Ag2HfF6 in P42/mnm by ML-r²SCAN → elastic stiffness constant C66 24.2 GPa
Y12V4Zn3Cr5Ag9 in Cm by ML-r²SCAN → elastic stiffness constant C66 37.2 GPa
CoFeCu in P4/nmm by ML-r²SCAN → elastic stiffness constant C66 81.0 GPa
Pd15Sn4Te in P4/mmm by ML-r²SCAN → elastic stiffness constant C66 68.4 GPa
BaIrIn in P4/nmm by ML-r2SCAN+rVV10 → elastic stiffness constant C66 32.1 GPa
CuAuF5 in P-1 by ML-r²SCAN → elastic stiffness constant C66 14.3 GPa
Ca15Ga21Si4Ni7Rh29 in P-4m2 by ML-r²SCAN → elastic stiffness constant C66 53.9 GPa
wurtzite-derived Zn3WN4 by ML-r²SCAN → elastic stiffness constant C66 63.2 GPa